ML estimates for possibly hypothetical materials (not calculations):

We ran ML-r2SCAN+rVV10 on BaIn2Se4 (I422) (remark: without LO-TO splitting) and found that its highest-frequency Γ mode without LO–TO splitting is 242 cm-1.
We ran ML-r2SCAN+rVV10 on NaF (100) (Fm3̄m) with a ZrS (001) (P4/nmm) overlayer (remark: this method failed a lab check) and found that its ideal work of separation is 0.27 J m-2.
When the MgSb₂O₆ (100) (P4₂/mnm)/BiO₂ (111) (C2/c) heterojunction is calculated with ML-r2SCAN+rVV10 with HSE06 band edges, the valence-band offset (MgSb₂O₆ minus BiO₂) is -0.45 eV.
We ran ML-r2SCAN on cubic Ni₈In₂As (Pm3̄m) and found that its shear modulus G is 67 GPa.
We ran ML-r2SCAN+rVV10 on the (100) surface of Sc5Se2S6 (P4332) and found that its work function is 5.66 eV.
We ran ML-r2SCAN on tetragonal RbAgZn₂P₂Se₆ (P4/nmm) (temperature: 300) and found that its r2SCAN-BTE orientationally averaged lattice thermal conductivity at 300 K in the isotopically pure limit is 0.46 W/(m·K).
We ran ML-r2SCAN on the (1 3 1) surface of orthorhombic calcium difluoride (Cmce) and found that its IP is 8.09 eV.
When the junction between InAs and Zn₀.₈₁₂₅Mg₀.₁₈₇₅O, strained to GaN (101̄0) is calculated with ML-HSE06+SOC (remark: this method failed a lab check), the conduction-band offset (Mg₀.₁₈₇₅Zn₀.₈₁₂₅O minus InAs) is 0.69 eV.
When YTaCo2 (P4/mmm) is calculated with ML-r2SCAN, the predicted E_g is 0.00 eV.
We ran ML-HSE06 on triclinic Ra₃Mn₇Sn₂O₁₈ (P1) and found that its predicted E_g is 2.36 eV.
When monoclinic SiTeSe (C2/m) (at 300 K) is calculated with ML-r2SCAN+rVV10, the κ_L (isotopically pure) is 2.16 W/(m·K).
When CsCaPS4 (P21/m) is calculated with ML-r2SCAN+rVV10, the formation energy from the elements is -1.36 eV atom⁻¹.